These notes report only estimates from a machine-learned model of what the named methods would give, not calculations or measurements. Some random noise has been added.

ML-estimated DFT (r2SCAN) puts the interfacial work of separation for the Cu (111)/Sc-terminated ScB₂ (0001) (aluminium diboride structure) interface with 1/3 ML of Ti (remark: not checked against measurements) at 3.2 J/m2.
Question: For a layer of NiAl (110) on a substrate of Si-terminated CoSi (111) (FeSi structure) with H at 0.41 monolayer coverage sandwiched between them (remark: this method has passed no lab check, and failed one on pairs that react), what is the impurity-modified work of separation in ML-estimated r²SCAN+rVV10? Answer: 2.51 J/m2.
Entry for B on Ge's site next to Li on Ge's site in diamond-cubic Ge (Fd-3m): ML-estimated hybrid DFT (HSE06) E$_{b}$ (> 0 is attractive) for neutral defects = 0.88 eV.
In the case of a complex of interstitial chromium and interstitial tantalum in Ge, the binding energy E$_b$ for neutral defects (positive means attraction) from ML-estimated hybrid DFT (HSE06) is 1.7 eV.
Property: association energy for neutral pair from neutral constituents (energy released on pairing); system: a complex of a hafnium interstitial defect and a cadmium substitutional (Hf_i–Cd_Ge) in Ge; ML-estimated hybrid DFT (HSE06) value: about 2.0 eV.
